Surrogate-model predictions for known or invented materials (not calculations).

Within ML-r²SCAN, Ti<sub>5</sub>CdSi<sub>6</sub>B<sub>2</sub> [#123] is found to have a resistivity ρ at 300 K of 26.1 μΩ cm.